Properties predicted by machine learning for possibly hypothetical materials

SiTi₂ in I4/mcm; ML-r²SCAN; imaginary part of the interband dielectric function at 0.75 eV 39.1
AuMg₂Pd₂ in P4/mbm; ML-r²SCAN; imaginary part of the interband dielectric function at 0.75 eV 34.0
Hf₂In₃Si in Pmm2; ML-r²SCAN; imaginary part of the interband dielectric function at 0.75 eV 40.3
Pt3RhSb8 in C2/m; ML-r2SCAN+rVV10; imaginary part of the interband dielectric function at 0.75 eV 16.6
AuGa₂Ti in Cmcm; ML-r²SCAN; imaginary part of the interband dielectric function at 0.75 eV 37.2
MgRu6Au2 in P42/mnm; ML-r²SCAN; imaginary part of the interband dielectric function at 0.75 eV 88
NiSTl in I4₁/a; ML-r²SCAN; imaginary part of the interband dielectric function at 0.75 eV 14.0
Ce6O in C2; ML-r²SCAN; imaginary part of the interband dielectric function at 0.75 eV 80
TiRhPdIn in F-43m; ML-r²SCAN; imaginary part of the interband dielectric function at 0.75 eV 38.6
CoGaGdNd₂Ni₂ in P3̄m1; ML-r²SCAN; imaginary part of the interband dielectric function at 0.75 eV 46.6
N₂OTi₃ in Immm; ML-r²SCAN; imaginary part of the interband dielectric function at 0.75 eV 46.6
GeIn₉Mg₉Ni₁₅P₆Sn₃ in P6̄2m; ML-r²SCAN; imaginary part of the interband dielectric function at 0.75 eV 43.6
Mg5Al5Pt2Au8 in P4/mmm; ML-r²SCAN; imaginary part of the interband dielectric function at 0.75 eV 62
C₃ORh₈Se₄ in Fm3̄m; ML-r²SCAN; imaginary part of the interband dielectric function at 0.75 eV 31.6
Ba₂Ga₇Pt in P6̄m2; ML-r²SCAN; imaginary part of the interband dielectric function at 0.75 eV 48.5
CaIn2O2 in P21/c; ML-r²SCAN; imaginary part of the interband dielectric function at 0.75 eV 5.9
Al₃NbTi₂ in Cmmm; ML-r²SCAN; imaginary part of the interband dielectric function at 0.75 eV 36.7
Nb₂Ni₂Pt in P4/mbm; ML-r²SCAN; imaginary part of the interband dielectric function at 0.75 eV 38.6
Cr₂OPbZr in P4/mmm; ML-r²SCAN; imaginary part of the interband dielectric function at 0.75 eV 33.5
Al₄CaRh₂Sc in Amm2; ML-r²SCAN; imaginary part of the interband dielectric function at 0.75 eV 43.0
AuScY₂ in Imm2; ML-r²SCAN; imaginary part of the interband dielectric function at 0.75 eV 39.9
As₆P₃Sr₂ in P6̄2m; ML-r²SCAN; imaginary part of the interband dielectric function at 0.75 eV 3.21
Ir₆Mn₂Pd₃Ru in P4/mmm; ML-r²SCAN; imaginary part of the interband dielectric function at 0.75 eV 122
Au₅MgNi₄ in P4/mmm; ML-r²SCAN; imaginary part of the interband dielectric function at 0.75 eV 51.0